Within ML-RPBE, the (001) face of tetragonal AgBiSe₂ (No. 123) is found to have a specific surface energy of 0.1 J/m².

Within ML-r2SCAN+rVV10, the (010) face of orthorhombic Zn₃AsI₃ (No. 25) is found to have a specific surface energy of 0.3 J/m².

The (311) face of cubic Nd₂CdTe₄ (No. 227) was studied in ML-r2SCAN+rVV10, where its specific surface energy equals 0.6 J/m².

Within ML-r2SCAN+rVV10, the (211) face of cubic Nb₃Co (No. 223) is found to have a specific surface energy of 2.8 J/m².

Within ML-r2SCAN+U, the (310) face of tetragonal AlVC₂ (No. 122) is found to have a specific surface energy of 2.3 J/m².

Within ML-r²SCAN, the (112) face of orthorhombic NiWB₂ (No. 62) is found to have a specific surface energy of 2.4 J/m².

Within ML-r²SCAN, the (102) surface of Ag2InGaS4 (I-4) is found to have a specific surface energy of 0.5 J/m².

The (102) face of orthorhombic Na₄Mn₄Si₃GeO₁₄ (No. 40) was studied in ML-r2SCAN+U+rVV10, where its specific surface energy equals 1.1 J/m².

Within ML-r2SCAN+rVV10, the (101̄1) face of trigonal Al₂Cs₂Te₅ (No. 164) is found to have a specific surface energy of 0.2 J/m².

The (112̄0) face of hexagonal In₃W₄N₆ (No. 187) was studied in ML-r2SCAN+rVV10, where its specific surface energy equals 2.2 J/m².

Within ML-r²SCAN, the (101̄4) face of hexagonal BaYPdZn₂ (No. 186) is found to have a specific surface energy of 0.8 J/m².

Within ML-r²SCAN, the (201) face of orthorhombic CaAl₅Zn₁₀Mo₁₂ (No. 65) is found to have a specific surface energy of 1.9 J/m².

The (421) face of tetragonal LaPd₆Zn (No. 123) was studied in ML-r²SCAN, where its specific surface energy equals 1.3 J/m².

The (011̄2) face of rhombohedral Ti₃V₃Pd₂ (No. 155) was studied in ML-r²SCAN, where its specific surface energy equals 2.3 J/m².

Within ML-r²SCAN, the (102) face of tetragonal BaRuPF (No. 129) is found to have a specific surface energy of 0.9 J/m².

Within ML-r2SCAN+rVV10, the (011̄3) face of trigonal Mg₃Au₂Sn (No. 164) is found to have a specific surface energy of 0.8 J/m².

The (051) surface of ThHf2Sb4 (C2221) was studied in ML-r²SCAN, where its specific surface energy equals 0.9 J/m².

Within ML-LDA, the (10-11) surface of CdCoHf2N2 (P63/mmc) is found to have a specific surface energy of 2.0 J/m².

The (331) surface of Rh2ZnIn (Fm-3m) was studied in ML-r2SCAN+rVV10, where its specific surface energy equals 2.1 J/m².

The (11-21) surface of NiIr2O6 (P321) was studied in ML-r²SCAN, where its specific surface energy equals 1.7 J/m².

Within ML-r2SCAN+rVV10, the (0001) surface of BaCa2MnPHF4 (R-3m) is found to have a specific surface energy of 0.5 J/m².

Within ML-r²SCAN, the (101) surface of RuPdZn2 (P4/mmm) is found to have a specific surface energy of 1.9 J/m².

Within ML-r2SCAN+rVV10, the (100) face of monoclinic CsRbAl₂Te₄ (No. 15) is found to have a specific surface energy of 0.2 J/m².

The (201) face of orthorhombic Nb₁₀V₁₄ScSn₇H₂ (No. 65) was studied in ML-r²SCAN, where its specific surface energy equals 1.9 J/m².